Formula  Space group  System  Theory  Remark  Result
Na4O5Zr  P-1  -  ML-r2SCAN, without spin-orbit coupling, over all directions  -  effective mass of electrons 1.6 m_0
amorphous SiO2/HfO2 with an oxide layer of Te  -  -  ML-r2SCAN meta-GGA  a learned potential made the glass; this method failed a lab check; the HfO2 is largely crystalline  V_t shift -0.91 V
Ca26NiO27  Fm-3m  -  ML-r2SCAN0  -  ΔH_f -3.1 eV per atom
Ta3As  Cm  -  ML-GGA-PBEsol  -  resistivity ρ at 300 K 119 μΩ·cm
amorphous SiO2/HfO2 with a mixed-oxide dipole layer (75% Eu, 25% Na)  -  -  ML-r2SCAN meta-GGA  a learned potential made the glass; this method failed a lab check; the HfO2 is largely crystalline  V_t shift -0.79 V
N8VZr7  Fm-3m  -  ML-r2SCAN meta-GGA  -  ΔH_f -1.9 eV per atom
Ta3Fe5Sn2S10  I-4m2  -  ML-r2SCAN, quasi-harmonic to first order  -  direction-averaged linear expansion coefficient α_L(300 K) computed with the r2SCAN functional 10 10⁻⁶/K
Mg3Ca on amorphous Al2O3  -  -  ML-r2SCAN meta-GGA  a learned potential made the glass  work of adhesion W_ad for rigid separation 1.9 J/m^2
amorphous SiO2/HfO2 with a mixed-oxide dipole layer (50% Rb, 50% Zr)  -  -  ML-r2SCAN meta-GGA  a learned potential made the glass; this method failed a lab check; the HfO2 is largely crystalline  V_t shift -1.15 V
AuNaSe2Sr  P321  -  ML-r2SCAN+rVV10  -  ΔH_f -1.3 eV per atom
In0.5625Al0.125Ga0.3125As/Al0.5Ga0.5As0.5Sb0.5, coherently strained to (001)-oriented In0.25Ga0.75As  -  -  ML-HSE06 + spin-orbit coupling  this method failed a lab check  conduction band offset of Al0.5Ga0.5As0.5Sb0.5 with respect to In0.5625Al0.125Ga0.3125As 0.8 eV
K3Mo2O4  Cmcm  (010) facet  ML-r2SCAN meta-GGA  -  WF 1.8 eV
Ti (10-11)/antimonene monolayer junction  -  -  ML-r2SCAN+rVV10 with HSE06 band edges  this method failed a lab check  n-type Schottky barrier 1.0 eV
Cd6Cs2S7  P-421m  -  ML-HSE06+D3  -  ΔH_f -0.9 eV per atom
CuC2N3  Cmcm  Mg on Cu's site  ML-HSE06 hybrid DFT  further charges may be stable  trap level E_t − E_v (+/0) 3.1 eV
Ag2Cs2Te4Ti  Fdd2  -  ML-DD-r2SCANH with spin-orbit coupling  -  estimated energy band gap 2.0 eV